Estimated by a model fitted to DFT

4H-SiC, P on the Si sublattice and K occupying one C site on neighbouring sites / ML-estimated HSE06 (remark: shallow levels aren't counted) / position of the +2/+1 level above the VBM: 0.75 eV
α-quartz SiO2, Si occupying one O site in the first coordination shell of a single O interstitial / surrogate HSE06 (remark: shallow levels aren't counted) / E(+4/+3) − E_VBM: 0.16 eV
monoclinic HfO2, As_O-Cu_i complex / ML-estimated HSE06 / binding energy (positive if they attract) (As_O(-1) + Cu_i(+2) → As_O–Cu_i(+1)): 1.25 eV
wurtzite GaN, Ta_Ga-V_Ga pair / ML-predicted HSE06 (remark: shallow levels aren't counted) / E_C − ε(+1/0): 2.19 eV